ML-r²SCAN gives Gd2BaSe4 [No. 62] an ω_max of 212 cm^-1.
ML-r²SCAN gives N34H22F4 [No. 160] a r2SCAN E_g w/o SOC of 5.10 eV.
ML-r2SCAN+U predicts that Sr3Mn3As4O16 [No. 14] has a total magnetic moment per atom of 0.000 μ_B/atom.
ML-r²SCAN gives FeAgCa2O3S [No. 129] a m_e* in the ab plane of 12.7 mₑ.
ML-r²SCAN predicts that GaV6Gd2O12 [No. 7] has a maximum local magnetic moment of 7.0 Bohr magnetons.
ML-r2SCAN+rVV10 gives Cu3Au(110) with a Pt5Se4(001) overlayer, fit 2 a Φ(Pt5Se4) − Φ(Cu3Au) of 0.82 eV.
ML-r2SCAN+rVV10 predicts that RaSb2F12 [No. 2] (at T = 300 K) has a median phonon mean free path for heat conduction of 7.6 nm.
ML-r2SCAN with HSE06 band edges predicts that ZrCu5 on diamond(110) (remark: this method failed a lab check) has a φ_Bp of 1.06 eV.
ML-r²SCAN predicts that InAg2YS4 [No. 12] has an average speed of sound of 2.07 km/s.
ML-r2SCAN+rVV10 shifted to the HSE06 gap gives Cs2LiP [Cmcm] a n (E ∥ c, λ = 589 nm) of 3.14.
ML-r²SCAN gives Rh8InTa7Dy4Na28 [No. 121] a Debye temperature θ_D of 193 K.
ML-r²SCAN predicts that Sn3MgBa4O12 [No. 229] has an estimated energy gap including spin-orbit interaction of 0.00 eV.
ML-r2SCAN with HSE06's shift gives glassy Sn–Zn–In–Ga–O (12.7 at.% Sn, 12 at.% Zn, 11.2 at.% In, 4 at.% Ga and 60.2 at.% O) (remark: a learned potential made the glass; this method failed a lab check) a real part of the refractive index at 633 nm of 2.076.
ML-r2SCAN and r2SCAN+rVV10 gives ZnSrSeS [No. 12] a reflectance in the transparent region below the gap of 0.154.
ML-r2SCAN+rVV10 predicts that BiSbOSe2 [No. 129] has a N(E_F) of 0.0172 per eV per atom.
ML-r2SCAN+rVV10 shifted to the HSE06 gap gives Tl2Lu2Na6Te19 [No. 1] an index of refraction n for 589 nm light of 4.32.